Surrogate-model predictions

surrogate DFT-HSE06 run on ferroelectric orthorhombic HfO2, nearest-neighbor Ni_i–N_O pair finished: E_b (N_O (q = -1) + Ni_i (q = -2) -> (N_O-Ni_i) (q = -3), energy cost of separating the pair) = 0.07 eV
ML-estimated DFT-HSE06 run on 4H-SiC, nearest-neighbor Fe_i–Ge_Si pair finished: E_b (Ge_Si (q = 0) + Fe_i (q = +2) -> (Ge_Si-Fe_i) (q = +2), energy cost of separating the pair) = -0.07 eV
estimated DFT-HSE06 run on Si-I, nearest-neighbor Au_Si–Au_Si pair finished: E_b (neutral defects, energy cost of separating the pair) = 1.57 eV
estimated DFT-HSE06 run on wurtzite GaN (P63mc), nearest-neighbor O_i–P_Ga pair finished: E_b (P_Ga (q = +2) + O_i (q = 0) -> (P_Ga-O_i) (q = +2), energy cost of separating the pair) = 0.46 eV